Output of a DFT surrogate

We ran an ML model of a dielectric-dependent hybrid + SOC on a β-AlGaO3/β-Ga0.5Al1.5O3 heterostructure, strained to β-Al0.5In0.25Ga1.25O3 (001) (remark: this method failed a lab check) and found that its barrier height for holes going from the first layer to the second layer is 0.18 eV.
When a KSb0.75Ta0.25O3/CaZrO3 heterostructure, strained to SrTiO3 (001) is calculated with an ML model of a dielectric-dependent hybrid + SOC (remark: this method failed a lab check), the barrier height for holes going from the first layer to the second layer is -0.43 eV.
When a β-Ga1.5In0.5O3/β-Al1.25In0.25Ga0.5O3 heterostructure, strained to β-In0.25Ga1.75O3 (001) is calculated with an ML model of a dielectric-dependent hybrid + SOC (remark: this method failed a lab check), the barrier height for holes going from the first layer to the second layer is 0.28 eV.
When a β-Al1.5In0.25Ga0.25O3/β-Al0.25In0.25Ga1.5O3 heterostructure, strained to β-Ga2O3 (010) is calculated with an ML model of a dielectric-dependent hybrid + SOC (remark: this method failed a lab check), the barrier height for holes going from the first layer to the second layer is -0.20 eV.
We ran an ML model of a dielectric-dependent hybrid + SOC on a LaSc0.25Ga0.75O3/LaY0.25Al0.75O3 heterostructure, strained to KTaO3 (001) (remark: this method failed a lab check) and found that its barrier height for holes going from the first layer to the second layer is -0.03 eV.
When a SrZrO3/BiGaO3 heterostructure, strained to BaZrO3 (001) is calculated with an ML model of a dielectric-dependent hybrid + SOC (remark: this method failed a lab check), the barrier height for holes going from the first layer to the second layer is -1.22 eV.
We ran an ML model of a dielectric-dependent hybrid + SOC on a KSbO3/SrZrO3 heterostructure, strained to BaHf0.5Ge0.5O3 (001) (remark: this method failed a lab check) and found that its barrier height for holes going from the first layer to the second layer is 0.14 eV.
We ran an ML model of a dielectric-dependent hybrid + SOC on β-Al1.5In0.5O3/β-Al0.75In0.5Ga0.75O3 on β-Al0.25In0.25Ga1.5O3(−201) (remark: this method failed a lab check) and found that its barrier height for holes going from the first layer to the second layer is -0.35 eV.
We ran an ML model of a dielectric-dependent hybrid + SOC on β-Al1.5In0.5O3/β-AlGaO3 on β-AlGaO3(−201) (remark: this method failed a lab check) and found that its barrier height for holes going from the first layer to the second layer is 0.24 eV.
We ran an ML model of a dielectric-dependent hybrid + SOC on an YLuO3/PbSn0.75Hf0.25O3 heterostructure, strained to K0.5Ag0.5NbO3 (001) (remark: this method failed a lab check) and found that its barrier height for holes going from the first layer to the second layer is -0.03 eV.
We ran an ML model of a dielectric-dependent hybrid + SOC on β-In2O3/β-Al0.5Ga1.5O3 on β-Ga2O3(010) (remark: this method failed a lab check) and found that its barrier height for holes going from the first layer to the second layer is 0.08 eV.
When a BaTi0.5Hf0.5O3/SrSnO3 heterostructure, strained to Ba0.5Sr0.5TiO3 (001) is calculated with an ML model of a dielectric-dependent hybrid + SOC (remark: this method failed a lab check), the barrier height for holes going from the first layer to the second layer is 0.63 eV.